Output of a DFT surrogate for possibly hypothetical materials:

We ran ML-r2SCAN+rVV10 on IrZn2Sb (Im-3m) and found that its E_f is -0.1 eV/atom. When Au1 S5 Sb1 Ta1 (P4/nmm, No. 129) is calculated with ML-r2SCAN+rVV10, the E_f is -0.4 eV/atom.